1. orthorhombic CaPdO2 in Cmcm: ML-r2SCAN lattice vibrational free energy at 600 K -65 meV per atom